Surrogate-model predictions

ML-estimated r²SCAN+rVV10 predicts that BaNiF$_{6}$ (11$\bar{2}$0) deposited on Sr$_{3}$Ti$_{2}$O$_{7}$ (001) has a work of separation of 0.92 J/m².